Estimated by a model fitted to DFT

We ran ML-HSE06 on a pair made of an interstitial Be atom and an As-on-O substitution in c-indium oxide and found that its binding energy Eb (As(O)[-1] + Beᵢ[+2] -> (As(O)–Beᵢ)[+1], isolated defects minus complex) is 1.24 eV.